Properties predicted by machine learning (not first-principles results):

Ga4SnPd5PtAu2 [P4/mmm, No. 123] by ML-r²SCAN → product of resistivity and mean free path 13.9 ×10⁻¹⁶ Ω m²
LiSi2N3 [Cmc21, No. 36] by ML-r²SCAN → m*_pol (electron) 0.84 m_0
actinium lanthanum iron oxide (AcLaFe4O9) [Pbam, No. 55] by ML-PBEsol+U → high-frequency polarizability α_∞ 27.5 Å³ per formula unit
lanthanum americium bismuth oxide (La3Am3Bi10O24) [P1, No. 1] by ML-r2SCAN and HSE06 → maximum longitudinal piezoelectric modulus e 1.46 C/m2